| Compound | Space group | System | Method | Remark | Result |
|---|---|---|---|---|---|
| Y<sub>4</sub>CSe | C2/c | - | ML-r2SCAN | - | plasma energy ħω_p 1.71 eV |
| Pt(100) contact to 1L Bi<sub>2</sub>Te<sub>3</sub> | - | - | ML-r2SCAN+rVV10 | - | unrelaxed work of adhesion 2.55 J m⁻² |
| Sr<sub>3</sub>LiNbAl<sub>2</sub>N<sub>6</sub> | C2/m | neutral N monovacancy, N-rich | ML-r2SCAN | - | defect formation energy 3.83 eV |
| Os(0001) on ZnF2(100) (rutile structure) | - | - | ML-r2SCAN+rVV10 | this method failed a lab check | work of separation 0.93 J m⁻² |